Rough figures, taken from calculations and perturbed at random

Task: estimate the approximate HSE06 result for As on Ge's site next to a vacancy of O in rutile GeO2.
Answer: neutral complex dissociation energy 1.95 eV

Task: estimate the approximate r2SCAN result for interstitially diffusing Ru, q = +2 in SiC (space group P63mc) (4H).
Answer: migration barrier (within the (0 0 1) plane) 3.47 eV

Task: estimate the approximate HSE06 result for the Al_Hf substitutional defect adjacent to the Si-on-Hf substitution in monoclinic HfO2 (remark: the host may rearrange around Al_Hf–Si_Hf(+1)).
Answer: ε(+1/0) above the valence band maximum 0.49 eV

Q: What does approximate r2SCAN give for P(i) with charge -1 in β-Si3N4?
A: The activation energy for migration (along [0 0 1]) is 0.65 eV.